K2AgTaO4 (space group I-4) | ML-r²SCAN | effective mass of conduction electrons within the a–b plane 0.61 m₀
GaSc2LaO6 (space group R3) | ML-r2SCAN+U | effective mass of conduction electrons within the a–b plane 2.60 m₀
Sr-fresnoite (Sr$_{2}$TiSi$_{2}$O$_{8}$) | ML-r²SCAN | effective mass of conduction electrons within the a–b plane 7.3 m₀
RbCdScI$_{6}$ (space group P$\bar{3}$1c) | ML-r2SCAN+rVV10 | effective mass of conduction electrons within the a–b plane 2.60 m₀
TlKSn2Br6 (space group R3) | ML-r2SCAN+rVV10 | effective mass of conduction electrons within the a–b plane 1.13 m₀
Ba$_{2}$MnSe$_{2}$F$_{2}$ (space group P$\bar{4}$m2) | ML-r²SCAN | effective mass of conduction electrons within the a–b plane 0.59 m₀
Cs2C2Ge2O7 (space group P-3m1) | ML-r²SCAN | effective mass of conduction electrons within the a–b plane 0.76 m₀
Zr2Pd2InAs (space group I-42d) | ML-r²SCAN | effective mass of conduction electrons within the a–b plane 0.59 m₀
Sr2MnGe2O7 (space group P-421m) | ML-r2SCAN+U | effective mass of conduction electrons within the a–b plane 0.42 m₀
La$_{3}$AsP$_{2}$ (space group P$\bar{6}$2m) | ML-r2SCAN+rVV10 | effective mass of conduction electrons within the a–b plane 0.275 m₀
promethium sesquioxide (space group P$\bar{3}$m1) | ML-r²SCAN | effective mass of conduction electrons within the a–b plane 0.78 m₀
Ba$_{3}$LaBiS$_{6}$ (space group R$\bar{3}$c) | ML-r2SCAN+rVV10 | effective mass of conduction electrons within the a–b plane 2.21 m₀